Estimates for ideal, clean interfaces

| Crystal | Method | Work per unit area to separate the interface into two free surfaces [J m-2] |
|---|---|---|
| Ni3Sn4(100) on a Rh2P(100) substrate | estimated r²SCAN+rVV10 | 3.81 |
| CsBr(110) on a GaP(110) substrate | estimated r²SCAN+rVV10 | 0.25 |
| tetragonal HfO2(100) on a BaAgSb(10-10) substrate | estimated r²SCAN+rVV10 | 0.87 |
| Fm-3m Al(111) on Fd-3m TiW(100) [bcc (100)] | estimated r²SCAN+rVV10 | 3.65 |